# ML estimates for known or invented materials (not calculations)

C17H15NO2S [No. 2] | ML-r2SCAN+rVV10 | shear modulus: 5.1 GPa
Mg3P2 [P-3m1] | ML-r2SCAN+rVV10 | shear modulus: 30.6 GPa
Ti3C2Pd [No. 12] | ML-DFT (r2SCAN) | shear modulus: 85 GPa
Lu2Th(CN2)5 [No. 47] | ML-DFT (r2SCAN) | shear modulus: 27.6 GPa
La3BN [No. 62] | ML-DFT (r2SCAN) | shear modulus: 29.3 GPa
Ta4Ge6Se15S3 [No. 71] | ML-r2SCAN+rVV10 | shear modulus: 19.2 GPa
EuCuGa2 [Cmcm] | ML-r2SCAN+rVV10 | shear modulus: 38.2 GPa
K3Ge(OH)S3·H2O [P-1] | ML-DFT (r2SCAN) | shear modulus: 10.4 GPa
BaHfN2 [No. 31] | ML-r2SCAN+rVV10 | shear modulus: 41.4 GPa
CrCoGe2 [No. 4] | ML-DFT (r2SCAN) | shear modulus: 74 GPa
V14MoAg [No. 35] | ML-DFT (r2SCAN) | shear modulus: 41.8 GPa
Li2SrYMgScAs4 [No. 4] | ML-DFT (r2SCAN) | shear modulus: 40.3 GPa